Machine-learning estimates, not calculations

ML-predicted r2SCAN+rVV10 run on Hf(0001) on PbF2(110) (fluorite structure) (remark: this method failed a lab check: a work of adhesion's change between two substrates) finished: work of separation = 2.53 J/m²
ML-predicted r2SCAN+rVV10 run on Rb2TeCl6(110)/ferroelectric orthorhombic ZrO2(110) interface finished: work of separation = 0.43 J/m²
ML-predicted r2SCAN+rVV10 run on LaRu2(111)/TiO2(101) [P42/mnm] interface (remark: this method failed a lab check: work of separation) finished: work of separation = 2.09 J/m²
ML-predicted r2SCAN+rVV10 run on NaRhO2(10-14)/In4Sn3O12(001) interface finished: work of separation = 1.73 J/m²
ML-predicted r2SCAN+rVV10 run on Be(0001)/Ti2InN(0001) interface finished: work of separation = 4.46 J/m²
ML-predicted r2SCAN+rVV10 run on Cu2HgSiTe4(001)/ZnGa2O4(100) interface finished: work of separation = 0.96 J/m²
ML-predicted r2SCAN+rVV10 run on Bi4Se3(0001)/PdCoO2(01-15) interface finished: work of separation = 1.44 J/m²
ML-predicted r2SCAN+rVV10 run on ThN(100)/Cr5B3(001) interface finished: work of separation = 3.67 J/m²
ML-predicted r2SCAN+rVV10 run on Mo(100)/Nb3Si(100) interface finished: work of separation = 4.73 J/m²
ML-predicted r2SCAN+rVV10 run on R-3m Ti5Al2C3(0001) on Pm-3m FeCo(110) finished: work of separation = 4.92 J/m²
ML-predicted r2SCAN+rVV10 run on NbC(100)/monoclinic HfZrO4(001) [ferroelectric hafnia (100)] interface (remark: this method failed a lab check: work of separation) finished: work of separation = 1.8 J/m²
ML-predicted r2SCAN+rVV10 run on Pnma NiGe(011) on Pmmn Cu3Al(001) finished: work of separation = 2.44 J/m²
ML-predicted r2SCAN+rVV10 run on CuAl2(101)/CuRhO2(10-11) interface (remark: this method failed a lab check: work of separation) finished: work of separation = 3.06 J/m²
ML-predicted r2SCAN+rVV10 run on HfO2(010) [Pbca]/Cs2S(100) interface finished: work of separation = 0.58 J/m²
ML-predicted r2SCAN+rVV10 run on Co2FeSi(110)/SrTiN2(001) interface (remark: this method failed a lab check: work of separation) finished: work of separation = 1.75 J/m²
ML-predicted r2SCAN+rVV10 run on YPt3(100)/Ac(100) interface finished: work of separation = 4.14 J/m²
ML-predicted r2SCAN+rVV10 run on Pm-3m YMg(111) on P-6m2 LiPd(10-11) finished: work of separation = 2.23 J/m²
ML-predicted r2SCAN+rVV10 run on Zr5Ge3(10-10)/ZrRh3(110) interface finished: work of separation = 4.94 J/m²
ML-predicted r2SCAN+rVV10 run on SrSn(001)/Mo2GaC(10-10) interface finished: work of separation = 1.23 J/m²
ML-predicted r2SCAN+rVV10 run on TaO2(110)/Li3P(0001) interface (remark: this method failed a lab check: work of separation) finished: work of separation = 1.37 J/m²
ML-predicted r2SCAN+rVV10 run on CaSe(100)/RuSi(100) interface finished: work of separation = 1.06 J/m²
ML-predicted r2SCAN+rVV10 run on PtCoO2(0001)/Pd2Ge(11-21) interface finished: work of separation = 4.57 J/m²
ML-predicted r2SCAN+rVV10 run on PdCu3(110)/ZnTe(110) interface (remark: this method failed a lab check: work of separation) finished: work of separation = 1.56 J/m²
ML-predicted r2SCAN+rVV10 run on P63/mcm Sc5Si3(0001) on P63/mmc Be(0001) finished: work of separation = 2.44 J/m²
ML-predicted r2SCAN+rVV10 run on Al(111) on YF3(001) (β-YF3 structure) (remark: this method failed a lab check: a work of adhesion's change between two substrates) finished: work of separation = 0.58 J/m²
ML-predicted r2SCAN+rVV10 run on LaTe(100)/Cu2CdGeS4(010) interface (remark: this method failed a lab check: work of separation) finished: work of separation = 1.03 J/m²
ML-predicted r2SCAN+rVV10 run on Cd(0001) on NiGe(011) (MnP structure) (remark: this method has passed no lab check, and failed one on pairs that react) finished: work of separation = 1.41 J/m²
ML-predicted r2SCAN+rVV10 run on I4/m Nb4N5(001) on Fm-3m KBr(110) (remark: this method failed a lab check: work of separation) finished: work of separation = 0.6 J/m²
ML-predicted r2SCAN+rVV10 run on BaZnOS(110)/ScPtSb(110) interface finished: work of separation = 1.45 J/m²
ML-predicted r2SCAN+rVV10 run on Cd(0001)/CoSn2(101) interface finished: work of separation = 0.99 J/m²
ML-predicted r2SCAN+rVV10 run on RuGa2(010)/TeO3(0001) interface finished: work of separation = 3.31 J/m²
ML-predicted r2SCAN+rVV10 run on I4/mmm La2O2Te(101) on P212121 BeO2H2(101) finished: work of separation = 0.63 J/m²